| compound | symmetry | method | effective mass of electrons [m0] |
|---|---|---|---|
| Na₄Ru₃VS₈ | R3̄m | ML-r²SCAN | 2.75 |